Si2As2O7 (Fdd2, #43); ML-HSE06; predicted VBM–CBM gap 6.36 eV
NH4NaZnI4 (Pna2_1, #33); ML-G0W0 with spin-orbit coupling; predicted VBM–CBM gap 5.35 eV